Machine-learned estimates follow: all values approximate what the named method would give, and none is a calculation or measurement. Some random noise has been added.

According to estimated HSE06 hybrid DFT, the association energy for neutral pair from neutral constituents (positive = bound) for Ca on Ge's site next to interstitial N in zinc-blende SiGe (F-43m, an ordered alloy) equals about 2.4 eV.
The estimated HSE06 hybrid DFT result for the binding energy (positive = bound) for neutral pair from neutral constituents of substitutional O next to interstitial Mo in silicon-I is 2.5 eV.
Result for O in an interstitial position adjacent to substitutional Mn in diamond-cubic germanium, estimated HSE06 hybrid DFT level, binding energy (positive if they attract) (between neutral defects): 1.0 eV.
For the E_bind (neutral pair from neutral constituents, positive = bound) for the tungsten-hafnium pair (W_i–Hf_Si) in silicon-I, the estimated HSE06 hybrid DFT value is 1.3 eV.
Note on the complex formed by a sodium interstitial and a vanadium interstitial in elemental silicon (Si): binding energy of the complex (neutral pair from neutral constituents, energy released on pairing) with estimated HSE06 hybrid DFT is 1.1 eV.
According to estimated HSE06 hybrid DFT, the binding energy (positive if they attract) (between neutral defects) for Co on Si's site next to O on Si's site in zinc-blende SiGe (F-43m, an ordered alloy) equals 1.27 eV.
Entry for a Fe–W defect pair (Fe_Ge–W_i) in Ge: estimated HSE06 hybrid DFT pair binding energy for neutral defects (> 0 is attractive) = 3.0 eV.
Result for a nearest-neighbor W_i–Mg_Si pair in zinc-blende Si0.5Ge0.5 (long-range-ordered alloy), estimated HSE06 hybrid DFT level, binding energy E_b for neutral pair from neutral constituents (energy released on pairing): about 1.86 eV.
